A fitted model's guesses for real and hypothetical materials (not first-principles results)

[ML-r2SCAN+rVV10 with HSE06 band edges] CoAl(110)/LaPO4(010): electron injection barrier = 3.47 eV
[ML-r2SCAN+rVV10 with HSE06 band edges] Sc(0001)/CaO(001): electron injection barrier = 0.95 eV
[ML-r2SCAN+rVV10 with HSE06 band edges] Sn(100)/Sr-terminated SrZrO3(101): electron injection barrier = 1.56 eV
[ML-r2SCAN+rVV10 with HSE06 band edges] Zn(0001) on TiO2(001) (anatase structure): electron injection barrier = 0.09 eV